crystal & theory & remark & average number of nearest neighbors per atom \\
\hline
amorphous Al₈As₇₀H₂₂ (at.%, 2.093 g/cm3) & ML-r2SCAN+rVV10 & a learned potential made the glass; the potential biases the coordination & 3.4 \\